Machine-learning estimates, not calculations

Within ML-r²SCAN+rVV10, the CuInS2(101)/NbBO4(100) interface is found to have a work of separation of 0.4 J/m².

Be(0001) in contact with Si-terminated Mo3Si(110) was studied in ML-r²SCAN+rVV10 (remark: this method has passed no lab check, and failed one on pairs that react), where its work of separation equals 2.8 J/m².